Estimates, from a fitted model

Key facts about MnSb₂Te
• ML-estimated lattice thermal conductivity: 0.68 W/m·K